compound  method  remark  interface separation energy [J m⁻²]
hexagonal Cr$_{2}$AlC(0001)/trigonal CaCd$_{2}$Sb$_{2}$(10$\bar{1}$1)  ML-r2SCAN+rVV10  this method failed a lab check  2.32
cubic AlSb(110)/hexagonal Nb$_{5}$N$_{6}$(10$\bar{1}$0)  ML-r2SCAN+rVV10  this method failed a lab check  2.02